* ScMn$_2$O$_6$ (space group No. 156): ML-r²SCAN+rVV10 bulk modulus 159 GPa
* TaTe$_{19}$Pt$_9$ (space group No. 156): ML-r²SCAN+rVV10 bulk modulus 51.5 GPa
* YZn$_8$ (space group No. 139): ML-DFT (r2SCAN) bulk modulus 83 GPa
* Hf$_{15}$MnIn$_7$Sb$_{22}$ (space group No. 115): ML-DFT (r2SCAN) bulk modulus 88 GPa
* ZrNi$_4$Bi$_2$ (space group No. 136): ML-DFT (LDA) bulk modulus 145 GPa
* Th$_4$Ru$_7$P$_6$ (space group No. 229): ML-r²SCAN+rVV10 bulk modulus 189 GPa
* Hf$_4$Ir$_7$Sn$_6$ (space group No. 229): ML-DFT (r2SCAN) bulk modulus 191 GPa
* Y$_6$Zn$_9$Ru$_3$Au$_2$ (space group No. 99): ML-DFT (r2SCAN) bulk modulus 93 GPa
* Nd2TbTaN4 (space group C2/c): ML-DFT (r2SCAN) bulk modulus 186 GPa
* V$_7$Rh$_6$ (space group No. 166): ML-DFT (r2SCAN) bulk modulus 226 GPa
* NaLi$_3$O$_2$ (space group No. 129): ML-DFT (r2SCAN) bulk modulus 73 GPa
* K$_3$Nb$_5$Se$_{15}$ (space group No. 127): ML-DFT (r2SCAN) bulk modulus 26.1 GPa